Estimates, from a fitted model

For each compound: ML-estimated volume per atom [Å³]; ML-estimated heat of formation [eV/at.]; ML-estimated polycrystalline bulk modulus [GPa]
P0.6Sb5.4Sn5, 28.7 -0.09 46.9
H16PbBr3O2C7N, 11.78 -0.30 12.1
HgS4Cl2O6, 18.66 -0.9 16.7
SbSCl, 25.1 -0.62 24.3
HoMn, 21.8 -0.07 57
Cs0.2Li1.8MnF5, 11.61 -3.0 44.1
Sr3Al2S5Br2, 26.2 -2.0 37.7
La2HoTaO7, 14.32 -3.7 137
Ba3InI3F6 (P63/m), 24.5 -3.1 32.1
Fe4Cu2P2O13, 11.04 -1.8 115
CdTe6O13, 15.01 -1.1 44.0
Co0.1Cu0.9, 11.78 0.04 144
MoAs9H9C5O2, 15.18 0.02 14.8
tetraarsenic triselenide, 25.3 -0.09 20.0
Ag3TeBrO4, 16.43 -0.67 60
CdGe2H8Se4O4Br2, 17.19 -0.8 18.8
Sm4Cd3Ga6S18, 22.3 -1.4 56
TbFe2As2, 16.44 -0.70 85
K2Ag4Pt3Cl12O24, 16.80 -0.39 26.3
TmRu4P12, 15.08 -0.66 181
GdVB4, 10.24 -0.73 201
Sr5Nb3O12, 15.53 -3.2 90
Ag3Mg2Sb0.92As0.08O6, 12.86 -1.6 121
Bi2Cu3, 18.88 0.07 71